This document contains no calculations or measurements, only machine-learned estimates of what each named method would give. Some random noise has been added.

Q: What is the ML-r2SCAN relaxed separation work for the NiAl(110)/NiSi(111) (MnP structure) interface with 7.0 atoms/nm² of F (remark: not checked against measurements)? A: 1.10 J/m².
In this work, the relaxed separation work (lower of the values for leaving the impurity on the film or on the substrate) for the interface between Mg(0001) and Mo2C(111) (ζ-Fe2N structure) containing 4.1 B atoms per square nanometre (remark: this method has passed no lab check, and failed one on pairs that react) at the ML-r2SCAN+rVV10 level is about 2.8 J/m2.
For an interface holding O at an areal density of 7.5 nm^-2 between Pd(111) and La2O3(0001) (A-type sesquioxide structure) (remark: not checked against measurements), we find the ML-r2SCAN relaxed work of separation (impurity left on the energetically preferred surface) to be about 1.2 J/m2.
Within the ML-r2SCAN approximation, the interfacial segregation energy for substitutional B on the Si site at an interface site in the V4As3/Si(111) stack (remark: an idealized interface) takes the value about -0.7 eV.
What does ML-r2SCAN give for the relaxed work of adhesion of the Pb(001)/Ti2N(111) (anti-rutile structure) junction incorporating 10.4 atoms/nm² of Si (remark: not checked against measurements)? 0.3 J/m2.
Property: complex binding energy (sum of the two neutral formation energies minus that of the neutral pair); system: one Co atom in place of a host B atom immediately neighbouring an interstitial Al atom in BAs; ML-HSE06 value: about 2.7 eV.
At the ML-r2SCAN+rVV10 level, the relaxed work of separation (impurity left on the energetically preferred surface) for the Fe(110)/Hf-ended SrHfO3(010) (orthorhombic perovskite structure) stack with 9.8 atoms/nm² of Cl between the layers (remark: this method failed a lab check: a work of adhesion's change between two substrates) is 0.3 J/m².
